# Estimates from a network trained on simulations

According to ML-r²SCAN, Mg4ScPd7 (space group R-3) has an elastic constant (C13) of 77 GPa.